A fitted model's guesses for known or invented materials (not first-principles results).

Crystal & Symmetry & System & Method & Remark & (1+/0) CTL above the VBM [eV] \\
\hline
CaY2ZrO6 & R3 & neodymium on the calcium site & ML-r2SCAN with HSE06 band edges & further charges may be stable; 4f levels left out & 5.42 \\